## M-fergusonite TmNbO4(111) surface
ML-r2SCAN results
remark: 4f levels left out
ionization potential (IP): 7.19 eV

## monoclinic RuC4O4I2 (C2/c)
ML-r2SCAN+rVV10 results
estimated E_g: 2.54 eV

## amorphous Si50La29B21 oxide
ML-r2SCAN+rVV10 results
remark: a learned potential made the glass
formation energy per atom (E_form): -3.15 eV atom⁻¹

## Au3Cu/Si(111) metal-semiconductor junction, with segregated Ga
ML-r2SCAN with HSE06 band edges results
remark: this method failed a lab check
n-SBH: 0.75 eV

## Ti22Hf11.3O66.7 glass
ML-r2SCAN results
remark: a learned potential made the glass
static dielectric constant ε_0: 26.0

## triclinic CsUTlW2O10 (P-1)
ML-r2SCAN results
estimated E_g: 2.48 eV

## indium-germanium-tellurium glass (10 at.% In, 57 at.% Ge and 33 at.% Te)
ML-r2SCAN with HSE06's shift results
remark: a learned potential made the glass; this method failed a lab check
estimated Tauc optical gap: 0.31 eV

## monoclinic Li6ZnGeSi2O2Se8 (C2)
ML-GW (G0W0@r2SCAN) results
estimated E_g: 4.03 eV

## tetragonal MoPd5Au4(102) surface (P4/mmm)
ML-BEEF-vdW, on RPBE's structures results
E_ads(H) from BEEF-vdW: -0.42 eV

## TaIr3 on AlN(10-10)
ML-r2SCAN results
areal energy density of the interface: 2.91 J m⁻²

## CdPb2O5 (C2/c)
ML-r2SCAN+rVV10 results
modulus of elasticity in shear: 40.8 GPa

## P63/m Ti3Se4(10-10) on F-43m ZnS(110)
ML-r2SCAN+rVV10 with HSE06 band edges results
remark: this method failed a lab check
n-SBH: 0.90 eV